Machine-learning estimates, not calculations

{"compound": "tetragonal Pt3Ge(101)/hexagonal Ta2GaC(0001) junction", "method": "estimated r²SCAN+rVV10", "work of separation [J/m²]": 5.37}
{"compound": "I4/mmm La2BiO2(103) on R3m KNO3(11-20)", "method": "estimated r²SCAN+rVV10", "remark": "this method failed a lab check: work of separation", "work of separation [J/m²]": 0.69}
{"compound": "Fm-3m Al(110) on I4/mmm Bi2O2Te(103)", "method": "estimated r²SCAN+rVV10", "remark": "this method failed a lab check: work of separation", "work of separation [J/m²]": 1.21}
{"compound": "P4/mmm CuAu(001) on Fd-3m LaRu2(100)", "method": "estimated r²SCAN+rVV10", "work of separation [J/m²]": 3.29}
{"compound": "tetragonal Ba2Nb5O9(001)/hexagonal VP(10-10) junction", "method": "estimated r²SCAN+rVV10", "work of separation [J/m²]": 1.22}
{"compound": "hexagonal Re(10-11)/ε-Cu15Si4(110) junction", "method": "estimated r²SCAN+rVV10", "work of separation [J/m²]": 4.52}
{"compound": "hexagonal WB2(10-12)/cubic TiC(100) junction", "method": "estimated r²SCAN+rVV10", "work of separation [J/m²]": 2.53}
{"compound": "hexagonal NbAu2(11-20)/face-centered cubic Ac(111) junction", "method": "estimated r²SCAN+rVV10", "work of separation [J/m²]": 2.88}